Estimates, from a fitted model

Columns: ML-estimated high-frequency dielectric constant; ML-estimated formation enthalpy [eV/at.]; ML-estimated ε_0
Ca<sub>3.1</sub>Ho<sub>0.9</sub>Bi<sub>3</sub> (space group I-43d, cubic) | 13.1 -1.0 22.1
Cr<sub>4</sub>H<sub>8</sub>N<sub>2</sub>O<sub>13</sub> | 3.26 -1.4 6.6
As<sub>2</sub>MnO<sub>7</sub>Sr | 3.10 -2.1 9.5
CsH0.05F0.95 | 2.18 -2.8 7.8
ordered CaGe<sub>0.5</sub>Si<sub>0.5</sub>N<sub>2</sub> | 4.71 -1.2 14.9
Eu<sub>3</sub>Si<sub>2</sub>Te<sub>7</sub> | 8.6 -1.1 13.0
Cu<sub>2</sub>EuKS<sub>4</sub> | 7.6 -1.1 12.0
GeS<sub>4</sub>Zn<sub>2</sub> (space group Pnma, orthorhombic) | 5.4 -0.78 8.8
PbBr<sub>3.6</sub>I<sub>0.4</sub> | 4.96 -0.55 9.6
AsBeBiK<sub>4</sub>P<sub>2</sub> | 6.3 -0.50 11.5
Al<sub>0.64</sub>In<sub>0.13</sub>Ga<sub>0.207</sub>Rh<sub>0.023</sub>N | 4.64 -1.2 10.3
B<sub>2</sub>Cr<sub>4</sub>O<sub>15</sub> (space group P-1, triclinic) | 3.82 -1.8 6.1
Tl<sub>1.8</sub>Na<sub>0.2</sub>Se | 12.2 -0.41 43.5
Al0.12Ga0.38In0.5P0.5Sb0.5 | 11.5 -0.29 14.3
Y2Mg3V4O6 | 6.7 -2.4 14.0
Te<sub>0.11</sub>Se<sub>0.89</sub> | 10.2 0.00 14.2